These calculated values have been blurred a little, so none is exact.

Applied to B substituting for Si in plane 2 (site 2, 4 Si neighbors) at the a-Hf0.50Si0.50/Si interface, sample 1, approximate HSE06 + SOC gives the change in electron Schottky barrier height as 0.42 eV.
The approximate DFT (r2SCAN) functional places the metastable transition level (3-/4-) above E_v for a Sn atom occupying a Hf lattice site next to a C atom occupying an O lattice site in baddeleyite-type HfO2 (remark: some electrons of C_O–Sn_Hf(-4) may be the host's own) at 5.37 eV.
The approximate hybrid DFT (HSE06) double acceptor level (1-/2-) below E_c for a Ca atom occupying a Ga lattice site next to a C atom occupying a N lattice site in wurtzite GaN is 0.14 eV.
The approximate hybrid DFT (HSE06) value of the energy barrier for three-dimensional migration for migration of the Al interstitial in zinc-blende GaP (F-43m, no. 216, charge state +1) is about 1.14 eV.
The vacancy formation energy that approximate DFT (r2SCAN) assigns to Ru-vacancy-assisted migration of Ru-site Si in hcp Ru (P63/mmc, no. 194) is about 2.72 eV.
Here the band offset VBM(first layer) − VBM(second layer) for GaAs0.0625Sb0.9375/Al0.125Ga0.875Sb on GaSb(110) is given by approximate HSE06 + SOC as -0.1 eV.
For the segregation energy per defect of a Σ27(552) molybdenum grain boundary with sulfur replacing the host atom at the crowded site, approximate r2SCAN (VASP, on a learned potential's structure, coarse mesh) yields -2.74 eV.
The change in electron Schottky barrier height obtained with approximate HSE06 + SOC for P for Si in plane 3 (site 1, with 4 Si as neighbours) at a contact of amorphous Ti0.33Si0.67 on Si, sample 4 is about -0.8 eV.
Within approximate DFT (r2SCAN), the upper-bound estimate of the three-dimensional migration energy barrier for migration of the B interstitial in α-quartz GeO2 (P3121, no. 152, charge state +3) (remark: r2SCAN's barrier changed by +0.32 eV from the smaller supercell to the larger, so it may not be converged in the cell's size) comes to 1.43 eV.
Going by approximate hybrid DFT (HSE06), the energy barrier for three-dimensional migration for migration of the Ta interstitial in zinc-blende ZnTe (F-43m, no. 216, charge state +1, unpaired electrons: 2) (remark: The search reached its limit of time before it had tried every likely hop, so a lower path is likelier than usual) should be about 1.89 eV.
For In0.1875Ga0.8125N/GaN, pseudomorphic on GaN(10−10) (remark: this method failed a lab check: barrier for holes), the band offset VBM(first layer) − VBM(second layer) expected from approximate HSE06 + SOC is 0.40 eV.
For 1L-PbBi2Te4/1L-BiTeBr, the band offset CBM(top layer) − CBM(bottom layer) expected from approximate r2SCAN+rVV10 with HSE06 band edges is about 0.46 eV.
